Estimated by a model fitted to DFT

The 1NN complex of the Si-on-Hf substitution with Te at a site normally held by O in monoclinic HfO2 (P21/c) was studied in estimated HSE06, where its binding energy evaluated at the conduction band's bottom equals 1.32 eV.
Substitutional Ti on the Si site adjacent to interstitial Cu in 4H-SiC was studied in estimated HSE06 (remark: shallow levels aren't counted), where its 0/-1 thermodynamic level (from VBM) equals 2.67 eV.
Within surrogate HSE06, the K interstitial and O substituting for S on neighbouring sites in zinc-blende ZnS (F-43m) is found to have a binding energy with pair and constituents neutral of 0.37 eV.
Within ML-HSE06, Ca on Zr's site next to Sb on Zr's site in monoclinic ZrO2 (P21/c) (remark: shallow levels aren't counted) is found to have a +1/-1 thermodynamic level (from VBM) of 1.14 eV.
Within ML-predicted HSE06, Sn on Ga's site next to interstitial N in InGaZnO4 (P2/m) (an ordered alloy) is found to have a binding energy of the complex formed via Sn_Ga(+1) + N_i(-1) → Sn_Ga–N_i(0) of 0.66 eV.
Sb on Al's site next to Sn on Al's site in w-AlN was studied in ML-HSE06, where its binding energy of the +1 complex equals 0.21 eV.
Within ML-HSE06, the first-neighbour pair formed by an interstitial O atom and the Sb-on-Ga substitution in wurtzite GaN (P63mc) is found to have a binding energy (positive if they attract) (Sb_Ga(+2) + O_i(0) → Sb_Ga–O_i(+2)) of 0.06 eV.
Within estimated HSE06, interstitial Be next to interstitial Na in hexagonal BN is found to have a binding energy with the Fermi level at the valence band's top of -1.62 eV.
An extra Li atom between lattice sites directly beside a single Cu interstitial in β-Ga2O3 was studied in ML-estimated HSE06 (remark: shallow levels aren't counted), where its position of the +2/0 level above the VBM equals 3.66 eV.
Within ML-r2SCAN, vacancy-mediated silver diffusion in ZnTe (F-43m) (zinc-blende, on Zn's site, paired with a vacancy of Zn, charge -2) is found to have an energy barrier for diffusion (excluding formation) of 1.2 eV.
Within ML-estimated HSE06, the Cd_In-Hf_In complex in zinc-blende InP is found to have a pair binding energy at total charge 0 of 0.32 eV.
The 1NN complex of an extra H atom between lattice sites with the Hf_Zr substitutional defect in zircon, ZrSiO4 was studied in ML-estimated HSE06, where its charge-conserving binding energy for Hf_Zr(-1) + H_i(-1) → Hf_Zr–H_i(-2) equals -0.03 eV.